Estimated by a model fitted to DFT

When Sn on the Ti sublattice with substitutional Se on the O site as its nearest neighbour in rutile (TiO2) is calculated with ML-predicted HSE06, the fixed-charge binding energy for Se_O(+4) + Sn_Ti(0) → Se_O–Sn_Ti(+4) is -0.08 eV. When the Mo-on-Ga substitution next to one Zn atom in place of a host Ga atom in CuAu-I ordered InGaAs2 in P-4m2 (an ordered alloy) is calculated with estimated HSE06, the pair binding energy at total charge 0 is 0.26 eV. When a phosphorus atom occupying a nitrogen site next to a nitrogen interstitial in wurtzite AlN in P63mc is calculated with ML-HSE06 (remark: shallow levels aren't counted), the transition level for +3/+2 relative to the VBM is 1.26 eV. When the first-neighbour pair formed by Si at a site normally held by Al and the Li_Al substitutional defect in α-Al2O3 is calculated with estimated HSE06, the binding energy (positive if they attract) (Li_Al(-2) + Si_Al(+1) → Li_Al–Si_Al(-1)) is 1.14 eV. We ran ML-HSE06 on the P_O-Ni_i pair in monoclinic ZrO2 and found that its complex binding energy for total charge +8 is -1.3 eV. We ran surrogate r2SCAN on Cd(Ge) diffusing via V(Ge) carrying total charge -1 in Ge (diamond-cubic) and found that its migration energy is 0.97 eV. When a complex of the Na_i defect and the Cu interstitial at nearest-neighbour separation in monoclinic Ga2O3 is calculated with surrogate HSE06, the binding energy of the neutral pair is 0.86 eV. We ran surrogate HSE06 on substitutional As on the Si site adjacent to the Cu_Si substitutional defect in silicon and found that its binding energy associated with As_Si(+1) + Cu_Si(-1) → As_Si–Cu_Si(0) is 1.01 eV.